Surrogate-model predictions

We ran surrogate r2SCAN+rVV10 on C2/m CuAl(10-1) on Pm-3m KMgF3(100) (remark: this method failed a lab check: work of separation) and found that its work of separation is 0.64 J/m^2.

We ran surrogate r2SCAN+rVV10 on a Fe4N(111) (Pm-3m)/ZrTe2(0001) (P-3m1) junction and found that its work of separation is 1.44 J/m^2.

When a ZrB12(100) (Fm-3m)/TlAlF4(001) (P4/mmm) junction is calculated with surrogate r2SCAN+rVV10 (remark: this method failed a lab check: work of separation), the work of separation is 0.53 J/m^2.

When a RhSi(110) (P2_13)/Sc5Ge3(10-10) (P6_3/mcm) junction is calculated with surrogate r2SCAN+rVV10, the work of separation is 3.3 J/m^2.

When a Ca(110) (Fm-3m)/BAs(110) (F-43m) junction is calculated with surrogate r2SCAN+rVV10 (remark: this method failed a lab check: work of separation), the work of separation is 1.85 J/m^2.

We ran surrogate r2SCAN+rVV10 on a C(110) (Fd-3m)/Mg2Si(110) (Fm-3m) junction and found that its work of separation is 2.81 J/m^2.

When a Nb3Au(110) (Pm-3n)/HfO2(110) (Fm-3m) junction is calculated with surrogate r2SCAN+rVV10 (remark: this method failed a lab check: work of separation), the work of separation is 2.82 J/m^2.

We ran surrogate r2SCAN+rVV10 on a Ba2MgWO6(100) (Fm-3m)/Nb2Se9(001) (P-1) junction and found that its work of separation is 0.56 J/m^2.

When a Dy(10-10) (P6_3/mmc)/SrMg(100) (Pm-3m) junction is calculated with surrogate r2SCAN+rVV10, the work of separation is 1.6 J/m^2.

We ran surrogate r2SCAN+rVV10 on an InGaAs2(112) (P-4m2) [zincblende (110)]/Sr3Sn2O7(100) (Cmcm) junction and found that its work of separation is 0.51 J/m^2.

We ran surrogate r2SCAN+rVV10 on a MoO2(100) (P4_2/mnm)/Co2MnGa(100) (Fm-3m) junction and found that its work of separation is 2.6 J/m^2.

When a HfH2(101) (I4/mmm)/W5Si3(101) (I4/mcm) junction is calculated with surrogate r2SCAN+rVV10, the work of separation is 3.4 J/m^2.

When an IrO2(100) (P4_2/mnm)/Zn(0001) (P6_3/mmc) junction is calculated with surrogate r2SCAN+rVV10, the work of separation is 2.42 J/m^2.

When a Pt(110) (Fm-3m)/W(100) (Im-3m) junction is calculated with surrogate r2SCAN+rVV10, the work of separation is 6.28 J/m^2.

When a NiTe2(0001) (P-3m1)/LiF(100) (Fm-3m) junction is calculated with surrogate r2SCAN+rVV10 (remark: this method failed a lab check: work of separation), the work of separation is 0.24 J/m^2.

When a NiSi(111) (Pnma)/NiB(010) (Cmcm) junction is calculated with surrogate r2SCAN+rVV10, the work of separation is 3.31 J/m^2.

We ran surrogate r2SCAN+rVV10 on a NdSe(100) (Fm-3m)/Ba2ZnAs2(010) (Ibam) junction (remark: this method failed a lab check: work of separation) and found that its work of separation is 0.59 J/m^2.

When a NbN(10-10) (P-6m2)/Ca4P2O(001) (I4/mmm) junction is calculated with surrogate r2SCAN+rVV10 (remark: this method failed a lab check: work of separation), the work of separation is 1.28 J/m^2.

When a RhSi(110) (P2_13)/CaSnO3(10-14) (R-3) junction is calculated with surrogate r2SCAN+rVV10 (remark: this method failed a lab check: work of separation), the work of separation is 1.64 J/m^2.

We ran surrogate r2SCAN+rVV10 on P-6m2 WC(11-20) on F-43m NiMnSb(111) and found that its work of separation is 3.82 J/m^2.

We ran surrogate r2SCAN+rVV10 on a Pt2Ge3(100) (Pnma)/4H SiC(10-10) junction (remark: this method failed a lab check: work of separation) and found that its work of separation is 2.91 J/m^2.

We ran surrogate r2SCAN+rVV10 on P-6m2 ZrTe(10-10) on Pm-3m TbMg(100) and found that its work of separation is 2.11 J/m^2.

When a SrZrO3(100) (Pm-3m)/AgCuS(010) (Cmcm) junction is calculated with surrogate r2SCAN+rVV10, the work of separation is 0.67 J/m^2.

When an AgAlTe2(101) (I-42d)/MgMoN2(0001) (P6_3/mmc) junction is calculated with surrogate r2SCAN+rVV10, the work of separation is 1.29 J/m^2.

When a NdCd(100) (Pm-3m)/Au(110) (Fm-3m) junction is calculated with surrogate r2SCAN+rVV10, the work of separation is 3.4 J/m^2.

We ran surrogate r2SCAN+rVV10 on a PtAl(111) (P2_13)/Ti4O5(100) (I4/m) junction and found that its work of separation is 3.22 J/m^2.

We ran surrogate r2SCAN+rVV10 on a Ni3Si(110) (Pm-3m)/TaO2(100) (P4_2/mnm) junction and found that its work of separation is 2.15 J/m^2.

We ran surrogate r2SCAN+rVV10 on a ZrGe(001) (Pnma)/MnGa(001) (P4/mmm) junction and found that its work of separation is 2.88 J/m^2.

We ran surrogate r2SCAN+rVV10 on a HoHg(100) (Pm-3m)/Pt2B(0001) (P6_3/mmc) junction and found that its work of separation is 4.14 J/m^2.

We ran surrogate r2SCAN+rVV10 on a GeTe(11-20) (R3m)/BaBiO3(010) (C2/m) junction and found that its work of separation is 1.28 J/m^2.

When a K3P(0001) (P6_3/mmc)/MoS2(0001) (P6_3/mmc) junction is calculated with surrogate r2SCAN+rVV10, the work of separation is 0.51 J/m^2.

We ran surrogate r2SCAN+rVV10 on a SrNbO3(010) (Pnma)/LaSF(001) (P4/nmm) junction (remark: this method failed a lab check: work of separation) and found that its work of separation is 1.58 J/m^2.